Estimates from a network trained on simulations for known or invented materials (not calculations):

Formula & Space group & Functional & Remark & Result \\
\hline
amorphous Ta74La19Zn7 oxide & - & ML-r2SCAN+rVV10 & a learned potential made the glass & formation energy -3.1 eV/atom \\
NaTl-type LiGa(100) on cubic La(100), coincidence cell 4 & - & ML-r2SCAN+rVV10 & this method failed a lab check & work of separation 1.8 J/m² \\
Ca2Pd5Zn4 & Fmmm & ML-r²SCAN & - & estimated band gap 0.0 eV \\
monolayer BiOBr in contact with Au(110) & - & ML-r2SCAN+rVV10 with HSE06 band edges & this method failed a lab check & electron barrier -0.3 eV \\
59.6La₂O₃-15.8Al₂O₃-24.6SiO₂ glass (mol%) & - & ML-r²SCAN & a learned potential made the glass & estimated gap with tail states 4.1 eV \\
Sb₃₀S₇₀ glass & - & an ML model of a learned potential & - & density 3.7 g/cm³ \\
cubic Laves phase HfMo₂(100) on zinc-blende ZnTe(110) & - & ML-r2SCAN+rVV10 & this method failed a lab check & work of separation 2.4 J/m² \\
amorphous Sb63Al37 oxide & - & ML-r²SCAN & a learned potential made the glass & formation energy -2.2 eV/atom \\